| crystal | space group | system | method | defect formation enthalpy ΔH$_f$ [eV] |
|---|---|---|---|---|
| Cs$_2$Pb$_2$Se$_3$ | I2$_1$3 | neutral vacancy on the Se sublattice (V$_{\mathrm{Se}}$), selenium chemical potential at its upper limit | ML-r²SCAN+rVV10 | 2.46 |
| Pd2In | Pnma | neutral Pd vacancy, Pd-rich | ML-r²SCAN | 1.04 |
| Li$_3$SbSe$_4$ | I-42m | neutral vacancy on the Se sublattice (V$_{\mathrm{Se}}$), selenium chemical potential at its upper limit | ML-r²SCAN+rVV10 | 1.17 |
| BaCdBAsO$_6$ | P2$_1$/c | neutral vacancy on the O sublattice (V$_{\mathrm{O}}$), oxygen chemical potential at its upper limit | ML-r²SCAN | 2.57 |